amorphous 79.8SnO2–12.4Ta2O5–7.9TiO2 (mol%) by ML-r2SCAN+rVV10 (remark: a learned potential made the glass) -> density 6.76 g/cm³